# Approximate values from a learned model for known or invented materials

[ML-r2SCAN + spin-orbit coupling] orthorhombic Eu1 Ge1 Mg1 P1 Sr1 in Cmc2_1: valence-band spin-splitting coefficient α = 0.2748 eV Å
[ML-r2SCAN + spin-orbit coupling] orthorhombic Br5 Cs3 K2 in Immm: valence-band spin-splitting coefficient α = 0.0000 eV Å
[ML-r2SCAN + spin-orbit coupling] rhombohedral Mo2 O8 Tl2 Zn1 in R-3m: valence-band spin-splitting coefficient α = 0.0000 eV Å
[ML-r2SCAN + spin-orbit coupling] orthorhombic Hg1 N3 O3 Rb1 Se3 in Pnma: valence-band spin-splitting coefficient α = 0.0000 eV Å
[ML-r2SCAN + spin-orbit coupling] trigonal Ga12 H18 Mg2 Na2 in P-3m1: valence-band spin-splitting coefficient α = 0.0000 eV Å
[ML-r2SCAN + spin-orbit coupling] monoclinic F8 In1 K5 in C2/m: valence-band spin-splitting coefficient α = 0.0000 eV Å
[ML-r2SCAN + spin-orbit coupling] Rb2CrGaTeOsSe4 in Cc: valence-band spin-splitting coefficient α = 0.2067 eV Å
[ML-r2SCAN + spin-orbit coupling] orthorhombic Be3 S5 Si1 in Pnma: valence-band spin-splitting coefficient α = 0.0000 eV Å
[ML-r2SCAN + spin-orbit coupling] LiSrRhH6 in F-43m: valence-band spin-splitting coefficient α = 0.1249 eV Å
[ML-r2SCAN + spin-orbit coupling] monoclinic Cu2 Hf1 Te3 in C2/m: valence-band spin-splitting coefficient α = 0.0000 eV Å
[ML-r2SCAN + spin-orbit coupling] CsRbCaTl4Br10 in Amm2: valence-band spin-splitting coefficient α = 0.1741 eV Å
[ML-r2SCAN + spin-orbit coupling] monoclinic C6H8NaN5O2 in C2/c: valence-band spin-splitting coefficient α = 0.0000 eV Å
[ML-r2SCAN + spin-orbit coupling] hexagonal As3 Cs1 Th2 in P-6m2: valence-band spin-splitting coefficient α = 0.0890 eV Å
[ML-r2SCAN + spin-orbit coupling] BaBe4ZnO6 in I4mm: valence-band spin-splitting coefficient α = 0.0904 eV Å
[ML-r2SCAN + spin-orbit coupling] monoclinic C13H22O in P2_1: valence-band spin-splitting coefficient α = 0.0012 eV Å
[ML-r2SCAN + spin-orbit coupling] Cs4V2Se7 in C2/m: valence-band spin-splitting coefficient α = 0.0000 eV Å
[ML-r2SCAN + spin-orbit coupling] Ba5Ge8O21 in C2/c: valence-band spin-splitting coefficient α = 0.0000 eV Å
[ML-r2SCAN + spin-orbit coupling] triclinic Ge16 H11 O2 S1 in P-1: valence-band spin-splitting coefficient α = 0.0000 eV Å
[ML-r2SCAN + spin-orbit coupling] monoclinic Al5 B6 Co1 O18 in P2_1/c: valence-band spin-splitting coefficient α = 0.0000 eV Å
[ML-r2SCAN + spin-orbit coupling] monoclinic Co1 Ra4 Rh1 S12 Ta2 in P2/c: valence-band spin-splitting coefficient α = 0.0000 eV Å
[ML-r2SCAN + spin-orbit coupling] triclinic C18H15Cl3AsAl in P-1: valence-band spin-splitting coefficient α = 0.0000 eV Å
[ML-r2SCAN + spin-orbit coupling] monoclinic C5H6N2OLa in P2_1/c: valence-band spin-splitting coefficient α = 0.0000 eV Å
[ML-r2SCAN + spin-orbit coupling] monoclinic C4 Cu4 K2 P2 in P2_1/c: valence-band spin-splitting coefficient α = 0.0000 eV Å
[ML-r2SCAN + spin-orbit coupling] La2Zr2O5Te2 in I4/mmm: valence-band spin-splitting coefficient α = 0.0000 eV Å
[ML-r2SCAN + spin-orbit coupling] triclinic F1 H11 O3 P2 Si9 in P-1: valence-band spin-splitting coefficient α = 0.0000 eV Å
[ML-r2SCAN + spin-orbit coupling] monoclinic Cl4 Hg2 O3 Rb2 S1 in P2_1/m: valence-band spin-splitting coefficient α = 0.0000 eV Å
[ML-r2SCAN + spin-orbit coupling] monoclinic Y2Te3 (diyttrium tritelluride) in C2/m: valence-band spin-splitting coefficient α = 0.0000 eV Å
[ML-r2SCAN + spin-orbit coupling] orthorhombic Br2 Cl1 Cs1 Li2 in Cmcm: valence-band spin-splitting coefficient α = 0.0000 eV Å
[ML-r2SCAN + spin-orbit coupling] monoclinic Cd1 Mg1 O6 Te2 in C2/c: valence-band spin-splitting coefficient α = 0.0000 eV Å
[ML-r2SCAN + spin-orbit coupling] monoclinic C18H10Cl2N2O4 in P2_1/c: valence-band spin-splitting coefficient α = 0.0000 eV Å
[ML-r2SCAN + spin-orbit coupling] orthorhombic Ac1 Lu1 O3 in Pnma: valence-band spin-splitting coefficient α = 0.0000 eV Å
[ML-r2SCAN + spin-orbit coupling] RbHf2(PO4)3 in R-3c: valence-band spin-splitting coefficient α = 0.0000 eV Å